Machine-learning estimates, not calculations

formula	method	remark	work of separation (WoS) [J m-2]
ThIr$_5$ (0001) (P6/mmm)/vanadium aluminum carbide (0001) (P6$_3$/mmc) interface	ML-predicted r2SCAN+rVV10	-	6.55
Zr$_2$Ni (211) (I4/mcm)/Ta$_4$N$_5$ (100) (I4/m) interface	ML-predicted r2SCAN+rVV10	-	3.86
ZrW$_2$ (110) (Fd$\bar{3}$m)/yttrium orthoaluminate (100) (Pnma) interface	ML-predicted r2SCAN+rVV10	this method failed a lab check: work of separation	2.46
HgCdO$_2$ (11$\bar{1}$) (C2/m)/silver thioarsenate (110) (Pmn2$_1$) interface	ML-predicted r2SCAN+rVV10	-	0.53